Machine-learning estimates, not calculations

BAs(110)/Si$_{2}$N$_{2}$O(110) interface
functional: estimated r2SCAN+rVV10
ideal work of separation: 1.8 J m-2

Mo(110) on CaTiO$_{3}$(001) (orthorhombic perovskite type)
functional: estimated r2SCAN+rVV10
remark: this method failed a lab check: a work of adhesion's change between two substrates
ideal work of separation: 2 J m-2

Zn(0001) on Mo$_{2}$N(101) (anti-anatase type)
functional: estimated r2SCAN+rVV10
remark: this method has passed no lab check, and failed one on pairs that react
ideal work of separation: 2.2 J m-2

ZrB$_{12}$(111)/TiW(111) [bcc (111)] interface
functional: estimated r2SCAN+rVV10
ideal work of separation: 5.7 J m-2

ZrRh$_{3}$(111)/InBi(102) interface
functional: estimated r2SCAN+rVV10
ideal work of separation: 2.5 J m-2

Cmcm NiB(010) on Imm2 Cu2GeTe3(010)
functional: estimated r2SCAN+rVV10
ideal work of separation: 1.2 J m-2

Tm(0001)/Ti$_{2}$Se(110) interface
functional: estimated r2SCAN+rVV10
ideal work of separation: 2.9 J m-2

ZrNi$_{3}$(10$\bar{1}$0)/AlTi$_{4}$N$_{3}$(0001) interface
functional: estimated r2SCAN+rVV10
ideal work of separation: 5.2 J m-2

Cd(0001) on Li$_{3}$PO$_{4}$(110) (lithiophosphate type)
functional: estimated r2SCAN+rVV10
remark: this method failed a lab check: a work of adhesion's change between two substrates
ideal work of separation: 0.4 J m-2

Zn(0001) on MoN-ended MoN(11−20) (δ-MoN structure)
functional: estimated r2SCAN+rVV10
remark: this method has passed no lab check, and failed one on pairs that react
ideal work of separation: 2.1 J m-2

CrO$_{2}$(100)/MgTe(10$\bar{1}$0) interface
functional: estimated r2SCAN+rVV10
remark: this method failed a lab check: work of separation
ideal work of separation: 0.9 J m-2

IrSi(011)/NaN$_{3}$(01$\bar{1}$2) interface
functional: estimated r2SCAN+rVV10
remark: this method failed a lab check: work of separation
ideal work of separation: 0.9 J m-2

P4/mcc NbTe4(100) on R-3m PtCoO2(11-20)
functional: estimated r2SCAN+rVV10
ideal work of separation: 1.2 J m-2

P6/mmm ScB2(11-20) on Pnma SnSe(100)
functional: estimated r2SCAN+rVV10
remark: this method failed a lab check: work of separation
ideal work of separation: 1.6 J m-2

HfN(100)/YGe(111) interface
functional: estimated r2SCAN+rVV10
ideal work of separation: 1.5 J m-2

Ce(111) on TiAl-terminated Ti$_{3}$AlC(111) (antiperovskite type)
functional: estimated r2SCAN+rVV10
remark: this method has passed no lab check, and failed one on pairs that react
ideal work of separation: 2.8 J m-2